According to ML-r2SCAN, CdSe (10-10) with a VPt overlayer has an interfacial energy of 1.07 J m-2.

At the ML-r2SCAN level, TaRu on InAs(001) shows an interfacial energy of 0.53 J m-2.

According to ML-r2SCAN, VB2 on Si(110), with segregated Te has an interfacial energy of 1.56 J m-2.

According to ML-r2SCAN, β-Ga2O3 (100) with a RhGe overlayer has an interfacial energy of 1.83 J m-2.